formula  space group  method  estimated band gap [eV]
HfGe$_3$ (hafnium germanide)  Imma  ML-r²SCAN  0.00
RbCu$_2$I$_3$ (rubidium copper iodide)  P2$_1$  ML-r²SCAN  2.39
HgZn$_2$Te$_3$ (mercury zinc telluride)  Cmc2$_1$  ML-r²SCAN  1.04
AlSi2Ag5Hg8Se16  P212121  ML-r2SCAN+rVV10  0.42
Cs3Sr2Cl7  I4/mmm  ML-r2SCAN+rVV10  5.62
Al2Si4O10(O2)  P-1  ML-r²SCAN  4.16
C4 Ca9 Ga3 Sb4  Fmmm  ML-r²SCAN  0.00
Ir-Cu-Be compound Ir$_5$Cu$_3$Be$_8$  Pm$\bar{3}$m  ML-GGA-PBEsol  0.00